Estimated by a model fitted to DFT

Q: What does ML-hybrid DFT (HSE06) give for the complex formed by C substituting for P and Ga substituting for P (C(P)–Ga(P)) in InP (remark: shallow levels aren't counted)?
A: The E(+1/0) - E_VBM is 0.36 eV.